Machine-learning estimates, not calculations

TbAs(100) [Fm-3m] covered by Co2MnGa(110) [Fm-3m] by surrogate r2SCAN+rVV10 -> work of separation W_sep 2.17 J/m2
YPd3(111) [Pm-3m] covered by ThSe(100) [Fm-3m] by surrogate r2SCAN+rVV10 -> work of separation W_sep 2.08 J/m2
Mg2Ge(110) [Fm-3m] covered by PbSe(100) [Fm-3m] by surrogate r2SCAN+rVV10 -> work of separation W_sep 1.15 J/m2
In4Te3(010) [Pnnm] covered by BeSe(110) [F-43m] by surrogate r2SCAN+rVV10 -> work of separation W_sep 0.18 J/m2
LiGa(111) [Fd-3m] covered by Nb2B3(111) [Cmcm] by surrogate r2SCAN+rVV10 -> work of separation W_sep 2.1 J/m2
Ru7B3(10-10) [P63mc] covered by TaSb2(10-1) [C2/m] by surrogate r2SCAN+rVV10 -> work of separation W_sep 2.75 J/m2
Co(0001)/Sc-ended aluminium diboride-structured ScB2(0001) by surrogate r2SCAN+rVV10 (remark: this method has passed no lab check, and failed one on pairs that react) -> work of separation W_sep 4.04 J/m2
P6222 NbSi2(10-11) on P4/mmm PdHg(101) by surrogate r2SCAN+rVV10 -> work of separation W_sep 2.58 J/m2
Ta(110) [Im-3m] covered by Hf(0001) [P63/mmc] by surrogate r2SCAN+rVV10 -> work of separation W_sep 4.32 J/m2
I4/mmm HfH2(101) on P-3m1 PdTe2(0001) by surrogate r2SCAN+rVV10 -> work of separation W_sep 1.43 J/m2
PtSn(10-10) [P63/mmc] covered by Re(10-10) [P63/mmc] by surrogate r2SCAN+rVV10 -> work of separation W_sep 2.79 J/m2
CuS2(110) [Pa-3] covered by V3B2(201) [P4/mbm] by surrogate r2SCAN+rVV10 -> work of separation W_sep 3.7 J/m2